These calculated values have been blurred a little, so none is exact

* polar orthorhombic HfO2, Sc on Hf's site next to Si on Hf's site: approximate HSE06 charge transition level (-2/-3) below the conduction band minimum 0.87 eV
* β-Ga2O3, Be on Ga's site next to Si on Ga's site: approximate HSE06 binding energy of the 0 complex 0.61 eV